# Learned estimates of DFT results for possibly hypothetical materials

amorphous Ge54Zn28In18 oxide by ML-r2SCAN+rVV10 (remark: a learned potential made the glass) => density (d) 5.11 g/cm^3
amorphous Al89Hf11 oxynitride with 37% N by ML-r2SCAN+rVV10 (remark: a learned potential made the glass) => density (d) 4.11 g/cm^3
amorphous Al0.46Si0.42Ca0.12O1.326N0.216 by ML-r2SCAN+rVV10 (remark: a learned potential made the glass) => density (d) 2.81 g/cm^3
amorphous 50ZrO2·30SrO·14HfO2·6SiO2 by ML-r2SCAN+rVV10 (remark: a learned potential made the glass) => density (d) 5.44 g/cm^3
amorphous 34Al2O3·33Ta2O5·33La2O3 by ML-r2SCAN+rVV10 (remark: a learned potential made the glass) => density (d) 6.22 g/cm^3
amorphous 53.5Ga2O3·28.3GeO2·14.2WO3·3.9Al2O3 by ML-r2SCAN+rVV10 (remark: a learned potential made the glass) => density (d) 5.08 g/cm^3
amorphous Si68Al26Ca6 oxynitride with 65% N by ML-r2SCAN+rVV10 (remark: a learned potential made the glass) => density (d) 2.95 g/cm^3
amorphous Hf0.71La0.23Al0.06O0.689N0.777 by ML-r2SCAN+rVV10 (remark: a learned potential made the glass) => density (d) 8.67 g/cm^3
amorphous (SiO2)0.852(Ga2O3)0.093(HfO2)0.055 by ML-r2SCAN+rVV10 (remark: a learned potential made the glass) => density (d) 2.81 g/cm^3
amorphous Co65Si18B8P9 by ML-DFT-r2SCAN (remark: a learned potential made the glass) => density (d) 7.44 g/cm^3
amorphous In14Sb54Te32 by ML-r2SCAN+rVV10 (remark: a learned potential made the glass) => density (d) 6.14 g/cm^3
amorphous Al82P18 by ML-DFT-r2SCAN (remark: a learned potential made the glass) => density (d) 3.24 g/cm^3
amorphous Ga0.57Si0.43O0.84N0.584 by ML-r2SCAN+rVV10 (remark: a learned potential made the glass) => density (d) 4.04 g/cm^3
amorphous Hf60B23Zn9P8 oxide by ML-r2SCAN+rVV10 (remark: a learned potential made the glass) => density (d) 7.15 g/cm^3
amorphous Sr39Al36Hf14Si11 oxynitride with 50% N by ML-r2SCAN+rVV10 (remark: a learned potential made the glass) => density (d) 4.69 g/cm^3
amorphous Hf66Al20Si14 oxynitride with 23% N by ML-r2SCAN+rVV10 (remark: a learned potential made the glass) => density (d) 7.78 g/cm^3